Estimated by a model fitted to DFT

ML-predicted r2SCAN+rVV10 predicts that a WS2(0001)/Al4C3(0001) stack has a work of separation per unit area of 0.4 J/m2.
ML-predicted r2SCAN+rVV10 gives a Zr5Si3(10-10)/LaZn(100) stack a work of separation per unit area of 2.9 J/m2.
ML-predicted r2SCAN+rVV10 gives P-3m1 PdTe2(0001) on Im-3m W(111) a work of separation per unit area of 2.63 J/m2.
ML-predicted r2SCAN+rVV10 gives a ZnSe(100)/Ga2AsP(112) [zincblende (110)] stack a work of separation per unit area of 0.55 J/m2.
ML-predicted r2SCAN+rVV10 predicts that an AgBr(111)/KErS2(0001) stack has a work of separation per unit area of 0.96 J/m2.
ML-predicted r2SCAN+rVV10 gives an YPd3(110)/ScSb(100) stack a work of separation per unit area of 2.56 J/m2.
ML-predicted r2SCAN+rVV10 predicts that Fm-3m LaH2(111) on P63/mmc Er(0001) has a work of separation per unit area of 1.75 J/m2.
ML-predicted r2SCAN+rVV10 gives a hexagonal Co(10-10)/TiSi(001) stack a work of separation per unit area of 3.48 J/m2.
ML-predicted r2SCAN+rVV10 gives a Ge4As2Te7(0001)/CrBr3(0001) stack a work of separation per unit area of 0.23 J/m2.
ML-predicted r2SCAN+rVV10 gives a V2B3(111)/LaCu2(0001) stack a work of separation per unit area of 3.12 J/m2.
ML-predicted r2SCAN+rVV10 gives Rh(001) bonded to rutile-type TiO2(101) (remark: this method failed a lab check: a work of adhesion's change between two substrates) an interface separation energy of 1.85 J/m2.
ML-predicted r2SCAN+rVV10 gives a Cr(111)/Na(110) stack a work of separation per unit area of 1.25 J/m2.
ML-predicted r2SCAN+rVV10 gives Rh(001) on O-ended PtCoO2(0001) (delafossite structure) (remark: this method has passed no lab check, and failed one on pairs that react) an interface separation energy of 3.2 J/m2.
ML-predicted r2SCAN+rVV10 gives a VRh3(111)/PtF4(010) stack (remark: this method failed a lab check: work of separation) a work of separation per unit area of 3.37 J/m2.
ML-predicted r2SCAN+rVV10 gives a HfN(100)/NbAu2(10-11) stack a work of separation per unit area of 2.61 J/m2.
ML-predicted r2SCAN+rVV10 predicts that a tetragonal BaTiO3(110)/Ga2Se3(010) stack has a work of separation per unit area of 1.11 J/m2.
ML-predicted r2SCAN+rVV10 predicts that a NdB6(111)/YbIn(111) stack has a work of separation per unit area of 1.69 J/m2.
ML-predicted r2SCAN+rVV10 gives a Ba2PbO4(001)/CdTe(100) stack a work of separation per unit area of 0.53 J/m2.
ML-predicted r2SCAN+rVV10 gives a ZrB2(10-11)/Ti4O5(001) stack a work of separation per unit area of 2.94 J/m2.
ML-predicted r2SCAN+rVV10 gives Ima2 Ba2In2O5(100) on P-43n Ag3PO4(100) a work of separation per unit area of 2.1 J/m2.
ML-predicted r2SCAN+rVV10 predicts that a Nd(0001)/Li2Te(110) stack (remark: this method failed a lab check: work of separation) has a work of separation per unit area of 0.79 J/m2.
ML-predicted r2SCAN+rVV10 predicts that an Au(100)/zinc-blende BN(110) stack (remark: this method failed a lab check: work of separation) has a work of separation per unit area of 0.7 J/m2.
ML-predicted r2SCAN+rVV10 gives R-3m B13C2(0001) on Pnma GdScO3(110) (remark: this method failed a lab check: work of separation) a work of separation per unit area of 2.92 J/m2.
ML-predicted r2SCAN+rVV10 predicts that a TiTc(110)/VTc(110) stack has a work of separation per unit area of 6.54 J/m2.
ML-predicted r2SCAN+rVV10 gives a ScS(100)/CoGe(100) stack a work of separation per unit area of 1.76 J/m2.
ML-predicted r2SCAN+rVV10 gives I4/mmm VNi3(101) on R-3m KDyS2(0001) (remark: this method failed a lab check: work of separation) a work of separation per unit area of 0.55 J/m2.
ML-predicted r2SCAN+rVV10 predicts that Ca(111) bonded to Li2O(110) (remark: this method failed a lab check: a work of adhesion's change between two substrates) has an interface separation energy of 0.88 J/m2.
ML-predicted r2SCAN+rVV10 predicts that a HfH2(101)/CaCN2(11-20) stack (remark: this method failed a lab check: work of separation) has a work of separation per unit area of 0.83 J/m2.
ML-predicted r2SCAN+rVV10 predicts that a NdHg(110)/CuGaS2(101) stack (remark: this method failed a lab check: work of separation) has a work of separation per unit area of 1.91 J/m2.
ML-predicted r2SCAN+rVV10 predicts that Ce(001) on ZnGa2O4(001) (spinel structure) (remark: this method failed a lab check: a work of adhesion's change between two substrates) has an interface separation energy of 2.18 J/m2.
ML-predicted r2SCAN+rVV10 gives a ZrTe3(10-1)/Au(100) stack a work of separation per unit area of 1.2 J/m2.
ML-predicted r2SCAN+rVV10 predicts that Li(110) bonded to LaGaO3(120) (remark: this method failed a lab check: a work of adhesion's change between two substrates) has an interface separation energy of 1.69 J/m2.